Predictions of a model fitted to DFT for possibly hypothetical materials:

S3TeZn4 (space group P21), aluminum on the zinc site (Al_Zn) by ML-r2SCAN with HSE06 band edges (remark: further charges may be stable) => trap level Et − Ev (1+/0) 2.63 eV
Co3N4Si (space group Pmn21) by ML-r2SCAN => resistivity ρ at 300 K 60 μΩ·cm
TaMoN/GaSb(100) contact by ML-r2SCAN => areal energy density of the interface 0.56 J/m²
BaZr0.75Ti0.25O3/BaZrO3 heterostructure on a (001) Sr0.5Pb0.5TiO3 substrate by an ML model of a dielectric-dependent hybrid with spin–orbit coupling (remark: this method failed a lab check) => valence-band offset (BaZr0.75Ti0.25O3 minus BaZrO3) 0.13 eV